Predictions of a model fitted to DFT (not first-principles results):

ML-r²SCAN with HSE06's shift predicts that amorphous Zr0.63Mg0.24Si0.13O0.704N0.704 (remark: a learned potential made the glass; this method failed a lab check) has an estimated E_Tauc of 3.27 eV. ML-r²SCAN with HSE06's shift gives amorphous In56Si12S27Se5 (remark: a learned potential made the glass; this method failed a lab check) an estimated E_Tauc of 0.53 eV. ML-r²SCAN with HSE06's shift gives amorphous As39Sb14Se47 (remark: a learned potential made the glass; this method failed a lab check) an estimated E_Tauc of 1.28 eV. ML-r²SCAN with HSE06's shift predicts that amorphous 57.5Ta2O5–31.5TeO2–11HfO2 (mol%) (remark: a learned potential made the glass; this method failed a lab check) has an estimated E_Tauc of 4.36 eV. ML-r²SCAN with HSE06's shift gives amorphous Te38Si37Y25 oxide (remark: a learned potential made the glass; this method failed a lab check) an estimated E_Tauc of 4.10 eV. ML-r²SCAN with HSE06's shift predicts that amorphous Ga17S49Sb34 (remark: a learned potential made the glass; this method failed a lab check) has an estimated E_Tauc of 1.08 eV. ML-r²SCAN with HSE06's shift predicts that amorphous Ga8In5Te87 (remark: a learned potential made the glass; this method failed a lab check) has an estimated E_Tauc of 0.59 eV. ML-r²SCAN with HSE06's shift gives amorphous Nb36Ga48Se8Te8 (remark: a learned potential made the glass; this method failed a lab check) an estimated E_Tauc of 2.14 eV. ML-r²SCAN with HSE06's shift predicts that amorphous 60.7HfO2–20.9SnO2–13.6PbO–4.7Al2O3 (mol%) (remark: a learned potential made the glass; this method failed a lab check) has an estimated E_Tauc of 4.08 eV. ML-r²SCAN with HSE06's shift gives amorphous As22S78 (remark: a learned potential made the glass; this method failed a lab check) an estimated E_Tauc of 2.24 eV. ML-r²SCAN with HSE06's shift gives amorphous 68.3SiO2–16.2Al2O3–12TiO2–3.6B2O3 (mol%) (remark: a learned potential made the glass; this method failed a lab check) an estimated E_Tauc of 4.58 eV. ML-r²SCAN with HSE06's shift predicts that amorphous As56Se23Te21 (remark: a learned potential made the glass; this method failed a lab check) has an estimated E_Tauc of 0.95 eV. ML-r²SCAN with HSE06's shift predicts that amorphous 74WO3–21BaO–5TiO2 (mol%) (remark: a learned potential made the glass; this method failed a lab check) has an estimated E_Tauc of 4.27 eV. ML-r²SCAN with HSE06's shift gives amorphous Hf21Ge5Te74 (remark: a learned potential made the glass; this method failed a lab check) an estimated E_Tauc of 0.98 eV. ML-r²SCAN with HSE06's shift gives amorphous 31.9Al2O3–58.2SiO2–9.9B2O3 (mol%) (remark: a learned potential made the glass; this method failed a lab check) an estimated E_Tauc of 6.50 eV. ML-r²SCAN with HSE06's shift predicts that amorphous Ge33Sn53Se14 (remark: a learned potential made the glass; this method failed a lab check) has an estimated E_Tauc of 0.27 eV. ML-r²SCAN with HSE06's shift gives amorphous 37.9La2O3–62.1SrO (mol%) (remark: a learned potential made the glass; this method failed a lab check) an estimated E_Tauc of 4.36 eV. ML-r²SCAN with HSE06's shift predicts that amorphous 75.8TiO2–13Nb2O5–11.2Ta2O5 (mol%) (remark: a learned potential made the glass; this method failed a lab check) has an estimated E_Tauc of 4.10 eV. ML-r²SCAN with HSE06's shift gives amorphous Al70Sr30 oxide (remark: a learned potential made the glass; this method failed a lab check) an estimated E_Tauc of 5.27 eV. ML-r²SCAN with HSE06's shift predicts that amorphous Ti38S30Se32 (remark: a learned potential made the glass; this method failed a lab check) has an estimated E_Tauc of 1.99 eV. ML-r²SCAN with HSE06's shift predicts that amorphous Nb66Ta34 oxide (remark: a learned potential made the glass; this method failed a lab check) has an estimated E_Tauc of 4.22 eV. ML-r²SCAN with HSE06's shift gives amorphous Hf0.56Zr0.32Al0.12O1.534N0.271 (remark: a learned potential made the glass; this method failed a lab check) an estimated E_Tauc of 4.00 eV. ML-r²SCAN with HSE06's shift gives amorphous Hf0.59B0.41O0.879N0.611 (remark: a learned potential made the glass; this method failed a lab check) an estimated E_Tauc of 3.80 eV. ML-r²SCAN with HSE06's shift gives amorphous 45.1TiO2–39.3SiO2–15.6B2O3 (mol%) (remark: a learned potential made the glass; this method failed a lab check) an estimated E_Tauc of 4.58 eV. ML-r²SCAN with HSE06's shift predicts that amorphous Zn66Ni17Ga17 oxide (remark: a learned potential made the glass; this method failed a lab check) has an estimated E_Tauc of 2.51 eV. ML-r²SCAN with HSE06's shift gives amorphous Si44As11Te45 (remark: a learned potential made the glass; this method failed a lab check) an estimated E_Tauc of 1.11 eV. ML-r²SCAN with HSE06's shift gives amorphous Hf0.75Al0.25O0.714N0.774 (remark: a learned potential made the glass; this method failed a lab check) an estimated E_Tauc of 3.36 eV. ML-r²SCAN with HSE06's shift predicts that amorphous 51ZrO2–23HfO2–21WO3–5TiO2 (mol%) (remark: a learned potential made the glass; this method failed a lab check) has an estimated E_Tauc of 4.20 eV. ML-r²SCAN with HSE06's shift gives amorphous Si0.45Al0.41Y0.14O1.05N0.45 (remark: a learned potential made the glass; this method failed a lab check) an estimated E_Tauc of 5.06 eV. ML-r²SCAN with HSE06's shift predicts that amorphous Si0.39W0.36Ta0.25O1.042N0.962 (remark: a learned potential made the glass; this method failed a lab check) has an estimated E_Tauc of 3.24 eV. ML-r²SCAN with HSE06's shift predicts that amorphous 90.1TiO2–9.9Ta2O5 (mol%) (remark: a learned potential made the glass; this method failed a lab check) has an estimated E_Tauc of 4.07 eV. ML-r²SCAN with HSE06's shift predicts that amorphous Ge62Se20Te18 (remark: a learned potential made the glass; this method failed a lab check) has an estimated E_Tauc of 0.42 eV.